| crystal | space group | method | magnetisation [T] |
|---|---|---|---|
| SnCo2La | #225 | ML-DFT-r2SCAN | 0.00 |